# Learned estimates of DFT results for real and hypothetical materials

Ni6IrAl6Si2 [Pmmn, No. 59] by ML-r²SCAN -> Poisson ratio 0.30
LiAlP2O7 [P21/c, No. 14] by ML-r²SCAN -> Poisson ratio 0.22
YNb2Co2 [P4/m, No. 83] by ML-r²SCAN -> Poisson ratio 0.33
YInSe3 [Pm, No. 6] by ML-r2SCAN+rVV10 -> Poisson ratio 0.29
Nb4Pd3Se16 [C2/m] by ML-r2SCAN+rVV10 -> Poisson ratio 0.29
Ra4Pd3O10 [Cmce, No. 64] by ML-r2SCAN+U -> Poisson ratio 0.32
Li4LaP2 [R-3m] by ML-r²SCAN -> Poisson ratio 0.19
Ag8InAl2 [I41/acd, No. 142] by ML-r²SCAN -> Poisson ratio 0.38